Mg5Te3Se2 (space group Pnma) by ML-r2SCAN + SOC -> r2SCAN gap with the coupling 2.41 eV
P2TeO6F2 (space group P-3) by ML-r2SCAN + SOC -> r2SCAN gap with the coupling 3.80 eV